Machine-learning estimates, not calculations

Formula & Symmetry & Case & Theory & Remark & Result \\
\hline
AlN & P63mc & Si migration by the interstitial mechanism, wurtzite, charge +2 & estimated r2SCAN & - & migration barrier 1.35 eV \\
CuAu-type GaInAs$_{2}$ & - & defect pair of a C atom occupying an In lattice site and a Si atom occupying a Ga lattice site, ordered mixed crystal & ML-estimated HSE06 & - & E$_{b}$ (Fermi energy at mid-gap, energy released on pairing) -0.18 eV \\
α-Al2O3 & R-3c & Ge on Al's site next to Mo on Al's site & ML-predicted HSE06 & shallow levels aren't counted & (4+/3+) thermodynamic transition level above the valence band edge 1.02 eV \\
diamond (carbon) & - & Se-vacancy complex & ML-estimated HSE06 & shallow levels aren't counted & (0/−) thermodynamic transition level above the valence band edge 3.37 eV \\
β-Ga2O3 & C2/m & Al on Ga's site next to interstitial Ni & ML-HSE06 & - & E$_{b}$ (Al$_{\mathrm{Ga}}^{0}$ + Ni$_{\mathrm{i}}^{2+}$ ⇌ (Al$_{\mathrm{Ga}}$-Ni$_{\mathrm{i}}$)$^{2+}$, energy released on pairing) 0.01 eV \\
HfZrO4 & Pc & Ga on Zr's site next to Re on Zr's site, an ordered alloy & surrogate HSE06 & - & E$_{b}$ (Ga$_{\mathrm{Zr}}^{-}$ + Re$_{\mathrm{Zr}}^{+}$ ⇌ (Ga$_{\mathrm{Zr}}$-Re$_{\mathrm{Zr}}$)$^{0}$, energy released on pairing) 0.27 eV \\
4H-silicon carbide & P6$_{3}$mc, hexagonal & defect pair of a Zn atom occupying a Si lattice site and a C monovacancy & estimated HSE06 & shallow levels aren't counted & (+/0) thermodynamic transition level above the valence band edge 0.18 eV \\
BAs & F-43m & Be migration by the interstitial mechanism, zinc-blende, charge +2 & estimated r2SCAN & - & migration barrier 1.05 eV \\
tetragonal rutile tin dioxide & - & defect pair of a Cd atom occupying a Sn lattice site and a Mg atom occupying a Sn lattice site & ML-HSE06 & - & E$_{b}$ (Fermi energy at the valence band edge, energy released on pairing) 0.86 eV \\
MgO & Fm-3m & Fe on Mg's site next to Nb on Mg's site & estimated HSE06 & shallow levels aren't counted & (4+/3+) thermodynamic transition level above the valence band edge 1.87 eV \\
HfO2 & Pca21 & In on Hf's site next to La on Hf's site & ML-predicted HSE06 & shallow levels aren't counted & (+/0) thermodynamic transition level above the valence band edge 0.52 eV \\
diamond-cubic germanium & - & defect pair of substitutional Te and O at an interstitial site & surrogate HSE06 & - & E$_{b}$ (Fermi energy at the valence band edge, energy released on pairing) 0.11 eV \\
2H-tungsten diselenide & - & defect pair of a Nb atom occupying a W lattice site and a Sr atom occupying a W lattice site & surrogate HSE06 & - & E$_{b}$ (Fermi energy at mid-gap, energy released on pairing) 0.01 eV \\
β-silicon nitride & - & defect pair of a Ta atom occupying a Si lattice site and a N monovacancy & estimated HSE06 & - & E$_{b}$ (Ta$_{\mathrm{Si}}^{0}$ + V$_{\mathrm{N}}^{-}$ ⇌ (Ta$_{\mathrm{Si}}$-V$_{\mathrm{N}}$)$^{-}$, energy released on pairing) 3.29 eV \\
GeO2 & P42/mnm & Ga migration by the vacancy mechanism, rutile, on Ge's site, paired with a vacancy of Ge, charge -5 & surrogate r2SCAN & - & migration barrier 2.5 eV \\
low quartz (silica) & - & defect pair of a Ga atom occupying a Si lattice site and Fe at an interstitial site & estimated HSE06 & shallow levels aren't counted & (0/−) thermodynamic transition level above the valence band edge 5.57 eV \\